- Al19.9Si18.3O52.5N9.3 glass: ML-r²SCAN (remark: a learned potential made the glass) formation energy -2.68 eV/atom
- hexagonal YZnPt (#189): ML-r²SCAN shear modulus 30.8 GPa
- Al0.125Ga0.875As0.5625Sb0.4375/Ga0.8125Al0.1875As heterojunction (substrate: AlAs0.375Sb0.625(001)): ML-HSE06 + spin-orbit coupling (remark: this method failed a lab check) electron barrier from the first layer into the second -0.15 eV
- Ti4GaC2 (Cmcm): ML-GGA-PBEsol bulk modulus 180 GPa
- monoclinic NiV4O11 (010) (#14), from the bulk band edges: ML-HSE ionization energy 9.24 eV
- monoclinic La2CoFeO6 (#5): ML-r2SCAN+U, with HSE06's ε∞ static dielectric constant 30.0
- triclinic Zn6As4S9 (#1), zinc-on-arsenic antisite defect, defect formation energy minimized over growth conditions: ML-r2SCAN with HSE06 band edges (remark: further charges may be stable) formation energy with Fermi level in mid gap 1.21 eV
- AmNb3O9 (Pnma), (001) surface, from the bulk band edges: ML-HSE ionization energy 7.39 eV